cubic NbN(100)/tetragonal KAlF₄(001) stack; ML-r2SCAN+rVV10 with HSE06 band edges (remark: this method failed a lab check); n-type Schottky barrier height 4.69 eV